Estimated by a model fitted to DFT

{"compound": "Rh(111) (Fm3̄m)/GeSb₂Te₄(0001) (R3̄m) stack", "method": "ML-r²SCAN+rVV10", "remark": "this method failed a lab check: work of separation", "work of interfacial separation [J m-2]": 1.9}
{"compound": "P41212 TeO2(101) on R-3m B(10-11)", "method": "ML-r²SCAN+rVV10", "work of interfacial separation [J m-2]": 2.96}